Calculated results with some random noise added

One Ge atom in place of a host Ga atom and a single O interstitial on neighbouring sites in β-Ga2O3 was studied in approximate HSE06, where its binding energy (positive if they attract) (Fermi level at the host's own trapped hole's level) equals -0.22 eV.

A nearest-neighbor pair of Si substituting for Al and Ca replacing an Al atom in sapphire (Al2O3) was studied in approximate HSE06, where its binding energy for E_F pinned at the valence band's top equals -0.25 eV.

Within approximate HSE06, Pt on Si's site next to interstitial C in silicon (remark: Pt_Si–C_i can rearrange into a lower defect) is found to have a binding energy at E_F = the conduction band's bottom of 1.34 eV.

Within approximate HSE06, the S-on-N substitution next to the B-on-Al substitution in wurtzite AlN is found to have an association energy for B_Al(0) + S_N(0) + e⁻ → B_Al–S_N(-1) of 1.8 eV.

A single Ta atom replacing Hf and Sc substituting for Hf side by side in monoclinic HfO2 was studied in approximate HSE06, where its ε(+1/0) above the valence band maximum equals 0.18 eV.

Within approximate HSE06, one Ge atom in place of a host Y atom directly beside a vacant Y site in C-type Y2O3 (remark: the host may rearrange around Ge_Y–v_Y(+1)) is found to have a binding energy (positive if they attract) (Ge_Y(+1) + v_Y(0) → Ge_Y–v_Y(+1)) of 1.2 eV.

Within approximate r2SCAN, interstitial H atoms in charge state -1 in La2O3 (P-3m1) (hexagonal) is found to have a migration barrier (within the (0 0 1) plane) of 1.53 eV.

Within approximate HSE06, N in place of one O atom paired with a H_i interstitial in c-In2O3 is found to have an association energy for N_O(-1) + H_i(+1) → N_O–H_i(0) of 1.58 eV.

Within approximate HSE06, a H atom at an interstitial site beside C on the Si site in zinc-blende SiC is found to have a binding energy (positive if they attract) (between neutral defects) of 1.83 eV.

Substitutional Sn on the Zn sublattice diffusing with a Zn vacancy, q = 0 in ZnO (P63mc) (wurtzite) was studied in approximate HSE06, where its diffusion barrier (within the (0 0 1) plane) equals 0.71 eV.

A vacant Si site immediately neighbouring O on the N sublattice in beta-Si3N4 (P63/m) was studied in approximate HSE06 (remark: the host may rearrange around O_N–v_Si(+1); O_N–v_Si can rearrange into a lower defect; v_Si can rearrange into a lower defect), where its binding energy when E_F lies at the valence band's top equals 1.64 eV.

The nearest-neighbour pair of the In_Sn substitutional defect and one Y atom in place of a host Sn atom in litharge-type SnO was studied in approximate HSE06, where its complex binding energy, In_Sn(-1) + Y_Sn(+1) → In_Sn–Y_Sn(0) equals 0.36 eV.

Within approximate HSE06, the O_N substitutional defect and the As-on-N substitution side by side in wurtzite GaN is found to have a thermodynamic +2/+1 level above the valence band of 0.05 eV.

Within approximate HSE06, N in place of one O atom beside substitutional Ge on the Zr sublattice in monoclinic ZrO2 is found to have a ε(-1/-3) − E_V of 3.88 eV.

The +3 state of B in interstitial configuration in zinc-blende ZnS was studied in approximate HSE06, where its kinetic barrier to long-range diffusion (in all three dimensions) equals 1.53 eV.

Within approximate HSE06, Si occupying one Ga site in the first coordination shell of the V_Ga defect in CuAu-I ordered InGaAs2 (P-4m2) (an ordered alloy) (remark: Si_Ga–v_Ga(-2) can rearrange into a lower defect; Si_Ga–v_Ga can rearrange into a lower defect) is found to have a -1/-2 level below the conduction band minimum of 0.22 eV.